# Output of a DFT surrogate for materials that may not exist

[ML-DFT (r2SCAN)] amorphous Ge49Cu51 (remark: a learned potential made the glass): material density = 6.94 g cm⁻³